crystal, functional, remark, εs
amorphous Sb49Al28B23 oxide, ML-DFT-r2SCAN, a learned potential made the glass, 10.5
amorphous Si84B9Al7 oxide, ML-DFT-r2SCAN, a learned potential made the glass, 3.86